Estimates only: a machine-learned model predicted what each named method would give, and no value below is a calculation or measurement. Some random noise has been added.

The surrogate r2SCAN dopant segregation energy (positive if the dopant prefers the semiconductor interior to every interface site) for Se at a site normally held by Si sitting between the Sc5Si3 film and the Si(111) surface (remark: an idealized interface) is about -3.4 eV.
The value we adopt for the surrogate HSE06 pair binding energy (neutral charge states, negative if unbound) of O at an interstitial site with a single Au interstitial as its nearest neighbour in Sc2O3 is 1.83 eV.
Property: dopant segregation energy (best interface site relative to the semiconductor interior, negative if the interface is preferred); system: the Be_Ge substitutional defect at the junction of Er3Si5 (AlB2 type with ordered vacancies) and Ge(001) (remark: an idealized interface); surrogate r2SCAN value: -1.4 eV.
We report the surrogate HSE06 interstitial trapping energy for Si containing an extra Ru atom between lattice sites attached to a complex of one vacancy and one As on adjoining lattice sites (remark: all defects neutral) as 3.75 eV.
Checked the surrogate r2SCAN dopant segregation energy (best interface site relative to the semiconductor interior, negative if the interface is preferred) for an interstitial Au atom placed at the AuAl2-on-Si(001) interface (remark: an idealized interface) and got -2.60 eV.
The surrogate r2SCAN data give the relaxed work of separation for a layer of Os(0001) on a substrate of δ-MoN-type MoN(10-10) with 0.80 ML of B sandwiched between them (remark: not checked against measurements) as 2.7 J/m².
The surrogate r2SCAN prediction for the interface segregation energy (lowest-energy interface site minus semiconductor bulk site) of Cu at an interstitial site placed at the Au-on-Ge(001) interface (remark: an idealized interface) is -1.88 eV.
Modelling the Ag(111)/C49-type TiSi2(001) junction incorporating 0.42 ML of Cl (remark: this method has passed no lab check, and failed one on pairs that react) with surrogate r2SCAN+rVV10, one finds that the relaxed separation energy per unit area is 0.6 J/m².
Next is Cr(110)/KCl(110) (rock salt structure) with 0.83 ML of B between film and substrate (remark: this method failed a lab check: a work of adhesion's change between two substrates), where surrogate r2SCAN+rVV10 puts the work of separation (relaxed, with the impurity staying on whichever surface gives the lower energy) at about 0.7 J/m2.
For an interface between Ti5Si3 (Mn5Si3 type) and Ge(110) containing Mn at an interstitial site (remark: an idealized interface), we find the surrogate r2SCAN interfacial segregation energy (energy at the preferred interface site, taking the semiconductor interior as zero) to be -3.3 eV.
Modelling interstitial Cu attached to the Ga3V complex in Ge (Fd-3m) with surrogate HSE06, one finds that the interstitial detachment energy (cost of moving the added interstitial far from the cluster, all species neutral) is 3.0 eV.
Note on the nearest-neighbour configuration of a single H interstitial and Sb at a site normally held by C in 3C-SiC: neutral-pair binding energy with surrogate HSE06 is 0.3 eV.
This section concerns the PdGa/Si(110) interface with Sn on the Si sublattice (remark: an idealized interface), whose best-site segregation energy (interface minus semiconductor interior) in surrogate r2SCAN is -0.3 eV.
Result for substitutional Zr directly beside the Re-on-Si substitution in Si, surrogate HSE06 level, defect binding energy (pair and separate parts all uncharged, positive means bound): about 1.83 eV.
